In place of calculations or measurements, all entries below give a machine-learned model's estimate of what the named method would yield. Some random noise has been added.

System: Cu(001) bonded to N-terminated tungsten carbide-structured TaN(0001) with O at a coverage of 0.69 ML in between (remark: this method has passed no lab check, and failed one on pairs that react); functional: ML-estimated r²SCAN+rVV10; relaxed interfacial work of separation: about 1.0 J m⁻².
ML-estimated DFT-r2SCAN puts the work of separation (relaxed, with the impurity staying on whichever surface gives the lower energy) for W(110) on TiN(001) with 0.81 ML of Ti between them (remark: not checked against measurements) at 2.9 J m⁻².
The ML-estimated r²SCAN+rVV10 value of the relaxed separation work for the Sn(100)/ZrN(110) junction incorporating C impurities at 9.6e14 cm⁻² (remark: this method has passed no lab check, and failed one on pairs that react) is 1.2 J m⁻².
For the interface between Bi(0001) and Nb₂O₅(111) containing H at a coverage of 1/3 ML (remark: not checked against measurements), the ML-estimated DFT-r2SCAN work of separation is 0.03 J m⁻².
The value we adopt for the ML-estimated r²SCAN+rVV10 work of adhesion (energy per area to part the interface into relaxed surfaces, leaving the impurity where the energy is lower) of Al₃Sc(111) on TaSi₂(0001) with 2/3 ML of Cl trapped beneath the film (remark: this method has passed no lab check, and failed one on pairs that react) is 1.30 J m⁻².
